Estimated by a model fitted to DFT

Task: estimate the ML-estimated r2SCAN+rVV10 result for Cu₃TaSe₄(110)/GaP(110).
Answer: work of separation 0.87 J/m²

Task: estimate the ML-estimated r2SCAN+rVV10 result for Cr₅B₃(001)/SrBi₂Ta₂O₉(100) (remark: this method failed a lab check: work of separation).
Answer: work of separation 3.88 J/m²

Q: What does ML-estimated r2SCAN+rVV10 give for VNi₃(112)/cubic CdSe(111)A (remark: this method failed a lab check: work of separation)?
A: The work of separation is 1.75 J/m².

Task: estimate the ML-estimated r2SCAN+rVV10 result for Au(110)/tetragonal PbTiO₃(210) (remark: this method failed a lab check: work of separation).
Answer: work of separation 1.04 J/m²

Task: estimate the ML-estimated r2SCAN+rVV10 result for TaAs(001)/Hf₂Si(001).
Answer: work of separation 5.19 J/m²

Q: What does ML-estimated r2SCAN+rVV10 give for Pm-3m HfIr3(111) on P-3m1 Ba5Ta4O15(0001) (remark: this method failed a lab check: work of separation)?
A: The work of separation is 1.29 J/m².

Q: What does ML-estimated r2SCAN+rVV10 give for Na(110)/Ti₃Al(0001)?
A: The work of separation is 1.34 J/m².

Q: What does ML-estimated r2SCAN+rVV10 give for CoAl(110) on TiSi2(001) (C49 structure) (remark: this method has passed no lab check, and failed one on pairs that react)?
A: The work of separation is 3.44 J/m².

Q: What does ML-estimated r2SCAN+rVV10 give for CoGe₂(201)/VB₂(101̄1)?
A: The work of separation is 2.8 J/m².

Q: What does ML-estimated r2SCAN+rVV10 give for the interface between Zn(0001) and rutile-structured SiO₂(110) (remark: this method failed a lab check: a work of adhesion's change between two substrates)?
A: The work of separation is 0.54 J/m².

Q: What does ML-estimated r2SCAN+rVV10 give for ZrRh₃(110)/SrY₂O₄(001) (remark: this method failed a lab check: work of separation)?
A: The work of separation is 1.63 J/m².

Task: estimate the ML-estimated r2SCAN+rVV10 result for Al(111)/CaCd₂P₂(0001) (remark: this method failed a lab check: work of separation).
Answer: work of separation 0.96 J/m²

Task: estimate the ML-estimated r2SCAN+rVV10 result for P63/mmc Zn(0001) on P63/mmc PtSn(10-11).
Answer: work of separation 2.21 J/m²

Task: estimate the ML-estimated r2SCAN+rVV10 result for ZrRh₃(100)/LaTe(100).
Answer: work of separation 2.83 J/m²

Q: What does ML-estimated r2SCAN+rVV10 give for Pm-3m AuZn(110) on R-3m Ti5Al2C3(0001)?
A: The work of separation is 3.84 J/m².

Q: What does ML-estimated r2SCAN+rVV10 give for monoclinic MoTe₂(001)/Fe(111)?
A: The work of separation is 1.55 J/m².

Q: What does ML-estimated r2SCAN+rVV10 give for Pnma Nb2C(100) on Fm-3m TbAs(100)?
A: The work of separation is 2.28 J/m².

Task: estimate the ML-estimated r2SCAN+rVV10 result for Fm-3m Fe3Si(111) on Pm-3m PaIr3(100).
Answer: work of separation 5.11 J/m²

Q: What does ML-estimated r2SCAN+rVV10 give for Pt₂Ge(101̄0)/Sr₂GeSe₄(010) (remark: this method failed a lab check: work of separation)?
A: The work of separation is 1.03 J/m².

Task: estimate the ML-estimated r2SCAN+rVV10 result for Sr₂Si(010)/SrAs(101̄0).
Answer: work of separation 1.12 J/m²

Q: What does ML-estimated r2SCAN+rVV10 give for BaF₂(110)/Cs₂TeCl₆(110)?
A: The work of separation is 0.16 J/m².

Task: estimate the ML-estimated r2SCAN+rVV10 result for the interface between Na(110) and KBr(110) (remark: this method failed a lab check: a work of adhesion's change between two substrates).
Answer: work of separation 0.22 J/m²

Q: What does ML-estimated r2SCAN+rVV10 give for Pbcn V2C(111) on Fm-3m ZrC(100)?
A: The work of separation is 3.18 J/m².

Q: What does ML-estimated r2SCAN+rVV10 give for the interface between Ag(111) and N-terminated Ta₂N(0001) (remark: this method has passed no lab check, and failed one on pairs that react)?
A: The work of separation is 1.34 J/m².